Estimates for ideal, clean interfaces

[ML-estimated r²SCAN+rVV10] P42/mnm CrO2(101) on P-3m1 SrMg2As2(0001) (remark: this method failed a lab check: work of separation): work of separation = 1.54 J m⁻²
[ML-estimated r²SCAN+rVV10] Fm-3m Al(111) on I4/mcm Mo5Ge3(110): work of separation = 3.32 J m⁻²
[ML-estimated r²SCAN+rVV10] I4/m Ti4O5(001) on P63/mmc Zr(0001): work of separation = 3.28 J m⁻²
[ML-estimated r²SCAN+rVV10] interface between CoAl (110) and orthorhombic perovskite-structured CaSnO3 (001) (remark: this method failed a lab check: a work of adhesion's change between two substrates): work of separation = 2.38 J m⁻²
[ML-estimated r²SCAN+rVV10] hexagonal TaGe2 (0001) deposited on monoclinic NbAs2 (10-1): work of separation = 2.01 J m⁻²
[ML-estimated r²SCAN+rVV10] tetragonal Pt2Si (100) deposited on hexagonal Co (10-11): work of separation = 4.01 J m⁻²
[ML-estimated r²SCAN+rVV10] Cmcm SrSn(010) on Im-3m V(100): work of separation = 1.35 J m⁻²
[ML-estimated r²SCAN+rVV10] cubic NdSe (100) deposited on orthorhombic PdP2O6 (010) (remark: this method failed a lab check: work of separation): work of separation = 1.59 J m⁻²
[ML-estimated r²SCAN+rVV10] cubic AuZn (100) deposited on tetragonal BiOCl (001) (remark: this method failed a lab check: work of separation): work of separation = 0.42 J m⁻²
[ML-estimated r²SCAN+rVV10] I4/mmm VNi3(112) on Cmc21 Si2N2O(010) (remark: this method failed a lab check: work of separation): work of separation = 3.02 J m⁻²
[ML-estimated r²SCAN+rVV10] orthorhombic TaNi3 (100) deposited on hexagonal ZrNi3 (0001): work of separation = 5 J m⁻²
[ML-estimated r²SCAN+rVV10] hexagonal Ho (10-10) deposited on trigonal La2O3 (01-11) (remark: this method failed a lab check: work of separation): work of separation = 1.47 J m⁻²
[ML-estimated r²SCAN+rVV10] monoclinic Al2O3 (100) deposited on tetragonal ZnAl2Se4 (100): work of separation = 0.2 J m⁻²
[ML-estimated r²SCAN+rVV10] hexagonal Mg (0001) deposited on monoclinic Pt3Si (110): work of separation = 3.27 J m⁻²
[ML-estimated r²SCAN+rVV10] hexagonal La (0001) deposited on hexagonal Ru (0001): work of separation = 3.67 J m⁻²
[ML-estimated r²SCAN+rVV10] tetragonal FePt (101) deposited on orthorhombic Cu2GeTe3 (121): work of separation = 1.95 J m⁻²